About these data: all values are estimated by a machine-learned model of the named method and are neither calculated nor measured. Some random noise has been added.

The binding energy (positive if they attract) (between neutral defects) obtained with ML-estimated HSE06 for the (Pd_Si–Mg_Si) defect complex in zinc-blende SiGe (an ordered alloy) is about 0.2 eV.
For the bulk-to-interface transfer energy (dopant energy at the best interface site minus that in the semiconductor) of a single gold interstitial at the interface between Ca5Si3 (relaxed from COD 1525743) and Ge (100) (remark: an idealized interface), ML-estimated r2SCAN yields -3.3 eV.
Note that the ML-estimated HSE06 binding energy of the complex for neutral defects (isolated defects minus complex) for a complex of an Al vacancy and a Fe interstitial defect in zinc-blende AlAs is 4.4 eV.
For a system consisting of C incorporated on the O sublattice paired with Mn incorporated on the Y sublattice in cubic yttrium oxide, the ML-estimated HSE06 binding energy (positive if bound) for neutral defects is about 3.08 eV.
Q: What is the ML-estimated r2SCAN dopant segregation energy for aluminum occupying one Ge site at the C49-TiSi2/Ge (111) interface (remark: an idealized interface)? A: about -0.5 eV.
The predicted binding energy of the complex (energy cost of separating the pair) for neutral pair from neutral constituents for an iron-on-tin substitution adjacent to a nitrogen-on-oxygen substitution in cassiterite (tin dioxide), using ML-estimated HSE06, is 1.56 eV.
The ML-estimated r²SCAN+rVV10 data give the relaxed work of adhesion for a layer of Pt3Sn (111) on a substrate of V-ended VB2 (0001) with nitrogen at 3.0 atoms per nm² sandwiched between them (remark: this method has passed no lab check, and failed one on pairs that react) as about 3.23 J m⁻².
Estimated binding energy (neutral defects, isolated defects minus complex) for Sr on Mg's site next to interstitial B in MgO (Fm-3m) (ML-estimated HSE06): 0.8 eV.
If you need the complex binding energy (energy cost of separating the pair) for neutral defects for a sulfur–fluorine defect pair (S_{i}–F_{O}) in B1 magnesium monoxide, ML-estimated HSE06 gives 5.80 eV.
Question: For the Hf_i–Mn_Hf pair in ordered Hf0.5Zr0.5O2 (Pc, #7, an ordered alloy), what is the E_b for neutral pair from neutral constituents (energy released on pairing) in ML-estimated HSE06? Answer: 6.7 eV.
Modelling BaO-ended BaZrO3 (001) coated with Ru (0001), with 6.6 atoms/nm² of fluorine at the boundary (remark: not checked against measurements) with ML-estimated r2SCAN, one finds that the film-substrate work of separation (including relaxation, with the impurity remaining on the surface where it is more stable) is 1.16 J m⁻².
The pairing energy (energy cost of separating the pair) for neutral defects obtained with ML-estimated HSE06 for the (Cu(i) + Li(i)) complex in cubic scandium sesquioxide (Ia-3, No. 206) is about 0.6 eV.
Estimated binding energy of the complex for neutral pair from neutral constituents (energy cost of separating the pair) for the complex formed by a substitutional lanthanum impurity at the indium site and a substitutional arsenic impurity at the phosphorus site in ZB InP (ML-estimated HSE06): 0.01 eV.
The ML-estimated r²SCAN+rVV10 relaxed work of separation (cost per unit area of detaching the film, with the impurity on the more favourable face) for a layer of Ru (0001) on a substrate of B-ended ZrB2 (0001) with a sheet density of 9.0e14 boron atoms per cm² sandwiched between them (remark: this method has passed no lab check, and failed one on pairs that react) is 4.5 J m⁻².
In the ML-estimated HSE06 description of interstitial Au next to interstitial Fe in 4H-SiC (P63mc), the binding energy (positive if they attract) (between neutral defects) is 2.6 eV.
